Formula  Space group  Method  Remark  Predicted band gap [eV]
tetragonal U₂ErO₂C₃  #139  ML-HSE06 hybrid DFT  4f levels left out  0.00
monoclinic CsKSc₄Te₈Pb₄  #15  ML-HSE06 hybrid DFT  -  0.72